# Estimates from a network trained on simulations (not calculations)

Crystal	Space group	Functional	ε<sub>2</sub>^inter(0.5 eV)
LiZn4	C2/c	ML-DFT (r2SCAN)	69
V<sub>2</sub>In<sub>5</sub>Cu<sub>8</sub>Pd<sub>5</sub>	I-42m, No. 121	ML-DFT (r2SCAN)	79
Pt2CrTiO6	Pm	ML-r²SCAN+U	7.0
PtGa<sub>5</sub>	Immm, No. 71	ML-DFT (r2SCAN)	51
LaMgPt<sub>2</sub>Al<sub>2</sub>	P-3m1, No. 164	ML-DFT (r2SCAN)	59
BaPdPtZn	P4/mmm, No. 123	ML-DFT (r2SCAN)	24.7
Ba<sub>8</sub>Au<sub>2</sub>In	C2/m, No. 12	ML-DFT (r2SCAN)	50
Ca<sub>2</sub>YNi<sub>9</sub>	R-3m, No. 166	ML-DFT (r2SCAN)	78